Estimates for ideal, clean interfaces

Fm-3m Mg2Sn(111) on F-43m ZnSe(110) by estimated r²SCAN+rVV10 => ideal work of separation 0.59 J/m²
BaPd (010) (Cmcm) grown on AgScO$_2$ (01-12) (R-3m) by estimated r²SCAN+rVV10 (remark: this method failed a lab check: work of separation) => ideal work of separation 0.83 J/m²